| Compound | Method | Remark | Effective work function [eV] |
|---|---|---|---|
| hafnium oxide–crystalline PtTa interface | ML-r²SCAN | a learned potential made the glass; this method failed a lab check | 4.20 |
| silica–crystalline HfNbC2 interface | ML-r²SCAN | a learned potential made the glass; this method failed a lab check | 3.88 |
| alumina–Pd3Pt interface | ML-r²SCAN | a learned potential made the glass; this method failed a lab check | 5.06 |
| crystalline Ag3Mo on amorphous HfO2 with 7 O/nm² between them | ML-r²SCAN | a learned potential made the glass; this method failed a lab check | 5.39 |
| alumina–crystalline Cu3Pd interface | ML-r²SCAN | a learned potential made the glass; this method failed a lab check | 4.80 |
| zirconia–crystalline Pt3Al interface | ML-r²SCAN | a learned potential made the glass; this method failed a lab check | 4.84 |
| silica–crystalline TaPt interface | ML-r²SCAN | a learned potential made the glass; this method failed a lab check | 4.47 |
| alumina–largely disordered lanthanum interface | ML-r²SCAN | a learned potential made the glass; this method failed a lab check | 3.36 |
| alumina–crystalline Ir3Pt interface | ML-r²SCAN | a learned potential made the glass; this method failed a lab check | 5.47 |
| hafnium oxide–AlSi interface | ML-r²SCAN | a learned potential made the glass; this method failed a lab check | 3.45 |
| crystalline Lu3Ir on amorphous ZrO2 | ML-r²SCAN | a learned potential made the glass; this method failed a lab check | 3.51 |
| hafnium silicate–crystalline tantalum interface | ML-r²SCAN | a learned potential made the glass; this method failed a lab check | 4.08 |
| hafnium oxide–HfBi interface | ML-r²SCAN | a learned potential made the glass; this method failed a lab check | 3.59 |
| Mo3Pd on amorphous HfO2 | ML-r²SCAN | a learned potential made the glass; this method failed a lab check | 4.04 |
| zirconia–largely disordered cadmium interface, with 2 O/nm² at the interface | ML-r²SCAN | a learned potential made the glass; this method failed a lab check | 4.54 |
| crystalline ScTaN2 on amorphous HfSiO4 with 4.5 O/nm² between them | ML-r²SCAN | a learned potential made the glass; this method failed a lab check | 4.61 |